Predictions of a model fitted to DFT for materials that may not exist:

| crystal | symmetry | method | shear modulus [GPa] |
|---|---|---|---|
| Mg6Ni5Cu | Cmmm | ML-r²SCAN | 45.9 |
| La2AuAs | Cmcm | ML-r²SCAN | 25.6 |